ML-r2SCAN+U predicts that YWFeO6 (R-3) (at 300 K) has a median free path (heat carriers) of 30.8 nm.